Every entry in this file is a machine-learned estimate of what the listed functional would return, not a calculated or measured result. Some random noise has been added.

System: MnP-type NiGe(210) coated with TiN(001), with N at a dose of 1.4e15 cm^-2 at the boundary (remark: not checked against measurements); functional: ML-r2SCAN; relaxed interfacial work of separation: 0.33 J/m².
System: hexagonal La2O3 with substitutional P on the O site sitting right next to interstitial Zn; functional: ML-HSE06; neutral binding energy (referenced to the two isolated neutral defects, positive if pairing is favoured): 3.64 eV.
ML-HSE06 | the 1NN complex of an extra Fe atom between lattice sites with an extra Co atom between lattice sites in zinc-blende GaP (remark: all defects neutral) | defect-pair binding energy | about 1.3 eV
In this work, the relaxed interfacial work of separation for Pd(111) on rhombohedral MoB2-type MoB2(10-14) with 7.1e14 B atoms per square centimetre between them (remark: not checked against measurements) at the ML-r2SCAN level is 2.6 J/m2.
As for one Ag atom in an interstitial position as a nearest neighbour of one Zn atom in place of a host Si atom in SiGe (remark: all defects neutral), the pairwise binding energy with ML-HSE06 comes out at 1.60 eV.
In this work, the pair binding energy (neutral charge states, negative if unbound) for C at a site normally held by Se and the W interstitial side by side in zinc-blende ZnSe at the ML-HSE06 level is about 4.0 eV.
Within ML-HSE06, the stepwise interstitial binding energy for the complex formed when the Fe_i defect joins a monovacancy with one Be substituted in its first shell in germanium (remark: all defects neutral) comes to 3.4 eV.
If you need the interfacial work of separation for Ag(111) bonded to TaN(10-11) (ε-TaN structure) with 7.2 S atoms per square nanometre in between (remark: not checked against measurements), ML-r2SCAN gives 0.49 J/m2.
